Estimated by a model fitted to DFT

P6/mmm LaCu2(10-10) on P6/mmm NdGa2(10-12) by ML-estimated r²SCAN+rVV10 -> work of separation 2.58 J/m²
film of cubic CoAl (100) on tetragonal CuAl2 (211) by ML-estimated r²SCAN+rVV10 -> work of separation 5.89 J/m²
film of bcc Cr (110) on spinel ZnRh2O4 (110) by ML-estimated r²SCAN+rVV10 (remark: this method failed a lab check: work of separation) -> work of separation 4.63 J/m²
Im-3m K(110) on Fm-3m GeTe(100) by ML-estimated r²SCAN+rVV10 (remark: this method failed a lab check: work of separation) -> work of separation 0.7 J/m²
film of monoclinic CoGe (110) on orthorhombic BaCO3 (101) by ML-estimated r²SCAN+rVV10 (remark: this method failed a lab check: work of separation) -> work of separation 0.51 J/m²
film of tetragonal PbClF (001) on orthorhombic Sr2In2O5 (100) by ML-estimated r²SCAN+rVV10 -> work of separation 0.88 J/m²
film of cubic Pd3Sn (111) on antiperovskite Ti3InN (111) by ML-estimated r²SCAN+rVV10 -> work of separation 3.87 J/m²
film of B2 ErMg (111) on rhombohedral KLaTe2 (0001) by ML-estimated r²SCAN+rVV10 (remark: this method failed a lab check: work of separation) -> work of separation 0.55 J/m²
film of fcc Ni (111) on hexagonal LaZn5 (10-10) by ML-estimated r²SCAN+rVV10 -> work of separation 3.23 J/m²
film of γ′-Cu3Al (001) on cubic LaMg (111) by ML-estimated r²SCAN+rVV10 -> work of separation 2.48 J/m²
film of cubic YIr2 (100) on cubic GaN (110) by ML-estimated r²SCAN+rVV10 (remark: this method failed a lab check: work of separation) -> work of separation 2.44 J/m²
film of rhombohedral Pt2Te3 (0001) on cubic ScPd3 (100) by ML-estimated r²SCAN+rVV10 -> work of separation 1.8 J/m²
film of fcc Au (110) on trigonal IrGe4 (10-11) by ML-estimated r²SCAN+rVV10 -> work of separation 2.03 J/m²
P63/mmc Ti3Al(0001) on Fm-3m SrCl2(111) by ML-estimated r²SCAN+rVV10 (remark: this method failed a lab check: work of separation) -> work of separation 0.74 J/m²
film of cubic Ir (100) on tetragonal ZnGa2Se4 (100) by ML-estimated r²SCAN+rVV10 (remark: this method failed a lab check: work of separation) -> work of separation 2.58 J/m²
film of hexagonal PdTe (10-10) on orthorhombic SrZnO2 (001) by ML-estimated r²SCAN+rVV10 (remark: this method failed a lab check: work of separation) -> work of separation 0.66 J/m²